Predictions of a model fitted to DFT for materials that may not exist (not first-principles results)

According to ML-r2SCAN, Te at infinite dilution in hexagonal Nb (columbium) in P6₃/mmc has a heat of solution with respect to the pure elemental solute of -0.61 eV.